# ML estimates for possibly hypothetical materials (not simulated directly)

ML-DFT-HSE06 gives a vacancy on the phosphorus sublattice in Ca2CdP2 [P3m1] (remark: further charges may be stable) a transition level above valence band (+1/0) of 1.27 eV.
ML-r2SCAN with HSE06 band edges predicts that antisite lead on the sulfur sublattice in Ca3PbS4 [I4/mmm] (remark: further charges may be stable) has a transition level above valence band (+1/0) of 0.75 eV.
ML-DFT-HSE06 predicts that a vacancy on the nitrogen sublattice in C3H7NS [P212121] (remark: further charges may be stable) has a transition level above valence band (+1/0) of 1.01 eV.
ML-DFT-HSE06 gives Li on Ca's site in Ca6HfO8 [Fm-3m] (remark: further charges may be stable) a transition level above valence band (+1/0) of 0.49 eV.
ML-DFT-HSE06 gives a substitutional strontium impurity at the mercury site in MgHg2S3 [Imm2] (remark: further charges may be stable) a transition level above valence band (+1/0) of 0.04 eV.
ML-r2SCAN+rVV10 with HSE06 band edges gives a substitutional aluminum impurity at the magnesium site in Mg2TeSe [P3m1] (remark: further charges may be stable) a transition level above valence band (+1/0) of 2.61 eV.
ML-r2SCAN+rVV10 with HSE06 band edges gives Dy on Cd's site in Ag2CdGeTe2Se2 [C2] (remark: further charges may be stable; 4f levels left out) a transition level above valence band (+1/0) of 0.79 eV.
ML-r2SCAN+rVV10 with HSE06 band edges predicts that a substitutional aluminum impurity at the zirconium site in Hf3ZrS8 [R-3m] (remark: further charges may be stable) has a transition level above valence band (+1/0) of 0.21 eV.